Surrogate-model predictions

Immm CsS(011) on P63mc GaN(11-20) / surrogate r2SCAN+rVV10 / work of separation: 0.5 J/m2
P63/mmc Ti2GaC(0001) on P21/m MoTe2(001) / surrogate r2SCAN+rVV10 / work of separation: 2.4 J/m2
Ta(110)/Si2N2O(110) (sinoite structure) stack / surrogate r2SCAN+rVV10 (remark: this method failed its lab check) / work of separation: 2.6 J/m2
Fm-3m Cu(100) on P63/mmc AlTi4N3(0001) / surrogate r2SCAN+rVV10 / work of separation: 4.6 J/m2
BN(110) (F-43m)/GeO2(10-10) (P3121) junction / surrogate r2SCAN+rVV10 / work of separation: 1.7 J/m2
P4/mmm PdHg(101) on Pna21 CdP2(010) / surrogate r2SCAN+rVV10 (remark: this method failed a lab check: work of separation) / work of separation: 0.9 J/m2
YbPd(110) (Pm-3m)/Sn2S3(001) (Pnma) junction / surrogate r2SCAN+rVV10 (remark: this method failed a lab check: work of separation) / work of separation: 1.8 J/m2
P-4m2 AlInAs2(100) [zincblende (110)] on Pa-3 PtAs2(100) / surrogate r2SCAN+rVV10 / work of separation: 1.5 J/m2
YB4(001) (P4/mbm)/NdPdBi(110) (F-43m) junction / surrogate r2SCAN+rVV10 (remark: this method failed a lab check: work of separation) / work of separation: 2.3 J/m2
Ti2N(110) (P42/mnm)/Mo3Al2C(100) (P4132) junction / surrogate r2SCAN+rVV10 / work of separation: 4.8 J/m2
FePt(100) (P4/mmm)/TiAlN2(001) (P4/mmm) [rock salt (100)] junction / surrogate r2SCAN+rVV10 / work of separation: 3 J/m2
VN(100) (Fm-3m)/Ag2SiS3(001) (P21/c) junction / surrogate r2SCAN+rVV10 (remark: this method failed a lab check: work of separation) / work of separation: 0.6 J/m2
HoRh(111) (Pm-3m)/Ag2BaSnSe4(010) (I222) junction / surrogate r2SCAN+rVV10 (remark: this method failed a lab check: work of separation) / work of separation: 2.2 J/m2
R3m NiS(02-21) on P213 PdGa(110) / surrogate r2SCAN+rVV10 / work of separation: 1.8 J/m2
Ba3In2O6(001) (I4/mmm)/CdS(10-10) (P63mc) junction / surrogate r2SCAN+rVV10 / work of separation: 0.7 J/m2
Fm-3m ScSe(100) on I-42d AgGaSe2(101) / surrogate r2SCAN+rVV10 (remark: this method failed a lab check: work of separation) / work of separation: 0.8 J/m2
Fm-3m Ac(100) on P63/mmc MgMoN2(10-12) / surrogate r2SCAN+rVV10 (remark: this method failed a lab check: work of separation) / work of separation: 2.3 J/m2
Cmcm FeAl6(001) on P63/mmc Ho(10-11) / surrogate r2SCAN+rVV10 / work of separation: 3 J/m2
Tl(0001)/LaGaO3(120) (orthorhombic perovskite structure) stack / surrogate r2SCAN+rVV10 (remark: this method failed a lab check: a work of adhesion's change between two substrates) / work of separation: 0.6 J/m2
Ba2Nb5O9(001) (P4/mmm)/FeSe2(101) (Pnnm) junction / surrogate r2SCAN+rVV10 (remark: this method failed a lab check: work of separation) / work of separation: 1.2 J/m2
HfIr3(100) (Pm-3m)/NdGa2(10-11) (P6/mmm) junction / surrogate r2SCAN+rVV10 / work of separation: 4.5 J/m2
Zn(0001)/Sc-terminated ScB2(0001) (aluminium diboride structure) stack / surrogate r2SCAN+rVV10 (remark: this method has passed no lab check, and failed one on pairs that react) / work of separation: 2.4 J/m2
LaRu2(111) (Fd-3m)/ScGe(010) (Cmcm) junction / surrogate r2SCAN+rVV10 / work of separation: 2 J/m2
HoMg(110) (Pm-3m)/TiSb2(112) (I4/mcm) junction / surrogate r2SCAN+rVV10 / work of separation: 2.2 J/m2